Estimates for ideal, clean interfaces

surrogate r2SCAN+rVV10 predicts that hexagonal CrSb(101̄0) deposited on cubic Pd₃Sn(100) has a work of separation per unit area of 2.51 J m-2.